Surrogate-model predictions for real and hypothetical materials.

Within ML-r2SCAN+rVV10, titanium zirconium tantalum gallium oxide glass (Ti0.61Zr0.18Ta0.16Ga0.05O2.055) (remark: a learned potential made the glass) is found to have a Young's modulus of 119 GPa. S-Ag-Cu glass (47 at.% Ag and 4 at.% Cu, balance S) was studied in ML-r2SCAN+rVV10 (remark: a learned potential made the glass), where its Young's modulus equals 38.7 GPa. silicon lithium titanium oxide glass (Si0.46Li0.39Ti0.15O1.415) was studied in ML-r2SCAN+rVV10 (remark: a learned potential made the glass), where its Young's modulus equals 74 GPa. Within ML-DFT-r2SCAN, glassy Fe-Si-B-Ni (7 at.% Si, 4 at.% B and 4 at.% Ni, balance Fe) (remark: a learned potential made the glass; the modulus is about 15% above a fully relaxed glass's) is found to have a Young's modulus of 150 GPa. Within ML-r2SCAN+rVV10, amorphous Hf51Zr24La14Mg11 oxide (remark: a learned potential made the glass) is found to have a Young's modulus of 130 GPa. Within ML-r2SCAN+rVV10, Zr30.5Y6.3O48.7N14.5 glass (remark: a learned potential made the glass) is found to have a Young's modulus of 140 GPa. Within ML-r2SCAN+rVV10, hafnium zirconium aluminum lanthanum oxide glass (Hf0.48Zr0.27Al0.15La0.1O1.875) (remark: a learned potential made the glass) is found to have a Young's modulus of 136 GPa. Zr40.8O14.2N45 glass was studied in ML-r2SCAN+rVV10 (remark: a learned potential made the glass), where its Young's modulus equals 155 GPa. IGZO glass (Zn:In:Ga = 83:13:4) was studied in ML-r2SCAN+rVV10 (remark: a learned potential made the glass), where its Young's modulus equals 93 GPa. Within ML-r2SCAN+rVV10, amorphous Ge18Ta68Se14 (remark: a learned potential made the glass) is found to have a Young's modulus of 134 GPa. hafnium niobium bismuth oxide glass (Hf0.67Nb0.24Bi0.09O2.075) was studied in ML-r2SCAN+rVV10 (remark: a learned potential made the glass), where its Young's modulus equals 121 GPa. Ba22.1Ta16.7O56.4N4.9 glass was studied in ML-r2SCAN+rVV10 (remark: a learned potential made the glass), where its Young's modulus equals 49.4 GPa.